LiSrP [Pnma, #62], Se atom occupying a P lattice site / ML-r²SCAN with HSE06 band edges (remark: further charges may be stable) / trap level E_t − E_v (+/0) 1.8 eV
Al18Ga8Ni3Ir6 [Cm] / ML-DFT (r2SCAN) / unscreened plasma frequency 3.0 eV
AlGe2Se [R-3m] / ML-DFT (r2SCAN) / shear modulus μ 22 GPa
Si-Sc-Ti-O-N glass (cation ratio Si:Sc:Ti = 42:35:23, N/(N+O) = 0.22) / ML-hybrid DFT (HSE06) (remark: a learned potential made the glass) / estimated E_g (with band tails) 3.5 eV
amorphous Al57Ge21Si13B9 oxide / ML-r²SCAN+rVV10 (remark: a learned potential made the glass) / elastic modulus 108 GPa
magnesium fluoride (100)–thallium(0001) interface / ML-r²SCAN+rVV10 (remark: this method failed a lab check) / interfacial cleavage energy 0.2 J m⁻²
Ag3Li3Gd4O9 [P21/m] / ML-hybrid DFT (HSE06) (remark: without LO-TO splitting) / highest optical phonon frequency at Γ 694 cm⁻¹
lithium chloride (110)–AgMg(110) interface / ML-r²SCAN+rVV10 (remark: this method failed a lab check) / interfacial cleavage energy 0.4 J m⁻²
CuMg₁₄AlO₁₆ [P4/mmm, #123], T = 300 K / ML-DFT (r2SCAN) / isotope-pure lattice thermal conductivity (LTC) 13 W/mK
zinc zirconium oxide glass (Zr/(Zn+Zr) = 0.1) / ML-r²SCAN+rVV10 (remark: a learned potential made the glass) / elastic modulus 93 GPa
KTa3Si6N12 [P-62m] / ML-DFT (r2SCAN) / ΔH_f -1.2 eV per atom
Fd-3m YRh2(111) on Pa-3 PtP2(100) / ML-r²SCAN+rVV10 with HSE06 band edges (remark: this method failed a lab check) / electron injection barrier 1.1 eV
Si₄Te₉Pb₂ [C2, #5], temperature: 300 / ML-r²SCAN+D4 / average lattice thermal conductivity κ_L at room temperature without isotope scattering (Boltzmann transport equation, r2SCAN) 0.4 W/mK
interface of AlGaAs (Al content 18.75%) with In₀.₁₈₇₅Al₀.₁₂₅Ga₀.₆₈₇₅P on GaAs(001) / ML-HSE06 + SOC (remark: this method failed a lab check) / E_c(second layer) - E_c(first layer) 0.0 eV
Sr₄EuZnAs₂O₁₁ [P3̄m1, #164] / ML-DFT (r2SCAN) / unscreened plasma frequency 0.8 eV
Gd₂In₄FeO₁₀ [C2/m, #12] / ML-DFT (r2SCAN) / shear modulus μ 56 GPa
Os2Si [Pnma] / ML-DFT (r2SCAN) / average linear thermal expansivity at room temperature 6 ×10⁻⁶ K⁻¹
CaMgSbF [P4/nmm, #129], Ca vacancy / ML-DD-RSH-CAM (remark: further charges may be stable) / trap level E_t − E_v (0/−) 0.0 eV
Rb2Y2HfSe6 [Pc] / ML-r²SCAN+rVV10 / effective mass of a hole (m*_h) 0.7 m_0
Cu₆FWSe₈ [F4̄3m, #216] / ML-DFT (r2SCAN) / shear modulus μ 13 GPa
Fr₂SrVGe₂WF₁₄ [P1̄, #2] / ML-hybrid DFT (HSE06) / estimated bandgap 2.6 eV
O-terminated diamond(110) covered by scandium dodecaboride / ML-r²SCAN with HSE06 band edges (remark: this method failed a lab check) / electron injection barrier 3.1 eV
Mg2Au on AlGaAs2(110) / ML-r²SCAN with HSE06 band edges (remark: this method failed a lab check) / electron injection barrier 1.0 eV
Y₄CuAg₃ (110) surface [P4/mmm, #123] / ML-DFT (r2SCAN) / work function 3.3 eV